Approximate values: calculated results with some random noise added.

With the approximate r2SCAN (VASP, relaxed) functional, the segregation energy ΔE_seg vs. bulk for In for Si in plane 3 (site 1, with 2 Ge and 2 Si as neighbours) at a contact of amorphous Ti0.62(Si,Ge)0.38 on Si0.5Ge0.5, sample 1 works out to -0.31 eV.
For B-doped a-Ti0.50Si0.50/Si contact sample 14 (dopant on Si site 3, layer 1, coordination: 4 Ti + 2 Si), the segregation energy ΔE_seg vs. bulk at the approximate r2SCAN (VASP, relaxed, force limit: 0.01) level of theory is 0.25 eV.
Density functional theory with approximate r2SCAN (VASP, relaxed) puts the segregation energy ΔE_seg vs. bulk for P for Si in plane 1 (site 3, with 3 Ni, 2 Ge and 1 Si as neighbours) at a contact of amorphous Ni0.50(Si,Ge)0.50 on Si0.5Ge0.5, sample 3 at about -1.18 eV.
The approximate r2SCAN (VASP, relaxed) result for the segregation energy ΔE_seg vs. bulk of an amorphous Zr0.50Si0.50 contact on Si (sample 2) with P at void site 2 of the film, next to 3 Zr and 3 Si atoms is -1.46 eV.
Based on approximate r2SCAN (VASP, relaxed), the segregation energy ΔE_seg vs. bulk for the tin dopant replacing germanium at site 5 of atomic plane 4 (coordinated by 1 Ge and 3 Si) at the interface between Si0.5Ge0.5 and amorphous Ti0.50(Si,Ge)0.50, wide sample 3 is estimated at about 0.23 eV.
The short answer is that the approximate HSE06 (VASP, unrelaxed, k points: 2) segregation energy ΔE_seg vs. bulk for Al-doped a-Ti0.50Si0.50/Si contact sample 23 (dopant on Si site 1, layer 1, coordination: 1 Ti + 4 Si) is about -1.11 eV.
Going by approximate r2SCAN (VASP, unrelaxed), the segregation energy ΔE_seg vs. bulk for the P-on-Si substitution with 3 Ti, 2 Ge and 1 Si neighbours at the a-Ti0.62(Si,Ge)0.38-on-Si0.5Ge0.5 contact (layer 1, site 1, sample 3) should be -1.22 eV.
Approximate HSE06 + SOC puts the segregation energy ΔE_seg vs. bulk for the S dopant occupying Si site 10 in the amorphous Ti0.50Si0.50 contact film on Si (wide sample 6, neighboring atoms: 5 Ti and 3 Si) at -2.3 eV.
Based on approximate r2SCAN (VASP, relaxed), the segregation energy ΔE_seg vs. bulk for Se_Si at the a-Ti0.50(Si,Ge)0.50/Si0.5Ge0.5 interface (layer 1, site 5, neighbors: 4 Ti + 2 Si, wide sample 4) is estimated at -1.72 eV.
